Estimates for ideal, clean interfaces

ML-r2SCAN+rVV10 predicts that a hexagonal InN (11-20)/cubic ZnSe (110) junction has a work of interfacial separation of 0.7 J/m^2.
ML-r2SCAN+rVV10 gives P42/nmc Nb4O5(201) on P-6m2 GaSe(0001) (remark: this method failed a lab check: work of separation) a work of interfacial separation of 0.5 J/m^2.